Values estimated by a neural network for real and hypothetical materials (not simulated directly)

[ML-r2SCAN+rVV10 with HSE06 band edges] chalcopyrite CuBS2(101) contacted by orthorhombic NiSi(001) (remark: this method failed a lab check): electron injection barrier = 1.6 eV
[ML-r2SCAN+rVV10 with HSE06 band edges] I4/mcm Hf2Si(001) on R-3m Ba3As2O8(0001) (remark: this method failed a lab check): electron injection barrier = 0.5 eV
[ML-r2SCAN+rVV10 with HSE06 band edges] P63/mmc Nb4AlC3(0001) on Pmn21 Cu2MgSiS4(110) (remark: this method failed a lab check): electron injection barrier = 1.5 eV
[ML-r2SCAN+rVV10 with HSE06 band edges] stannite Ag2ZnSnS4(103) contacted by orthorhombic IrSi(101) (remark: this method failed a lab check): electron injection barrier = 0.4 eV
[ML-r2SCAN+rVV10 with HSE06 band edges] cubic Ba2MgWO6(110) contacted by orthorhombic Y4C5(100) (remark: this method failed a lab check): electron injection barrier = 0.2 eV
[ML-r2SCAN+rVV10 with HSE06 band edges] rhombohedral CaPtF6(01-12) contacted by hcp Os(10-10) (remark: this method failed a lab check): electron injection barrier = 1.2 eV
[ML-r2SCAN+rVV10 with HSE06 band edges] rhombohedral RbLuO2(0001) contacted by tetragonal Ni2B(101) (remark: this method failed a lab check): electron injection barrier = 4.4 eV
[ML-r2SCAN+rVV10 with HSE06 band edges] tetragonal CdSiAs2(110) contacted by tetragonal NbP(001) (remark: this method failed a lab check): electron injection barrier = 0.9 eV
[ML-r2SCAN+rVV10 with HSE06 band edges] zircon-type TaBO4(110) contacted by cubic PtAl(111) (remark: this method failed a lab check): electron injection barrier = 0.9 eV
[ML-r2SCAN+rVV10 with HSE06 band edges] rhombohedral LaCuO2(01-12) contacted by rutile IrO2(100) (remark: this method failed a lab check): electron injection barrier = 2.5 eV
[ML-r2SCAN+rVV10 with HSE06 band edges] orthorhombic Ag2GeO3(001) contacted by hexagonal Mg(10-10) (remark: this method failed a lab check): electron injection barrier = -0.2 eV
[ML-r2SCAN+rVV10 with HSE06 band edges] hexagonal MoSe2(0001) contacted by fcc Cu(111) (remark: this method failed a lab check): electron injection barrier = 0.5 eV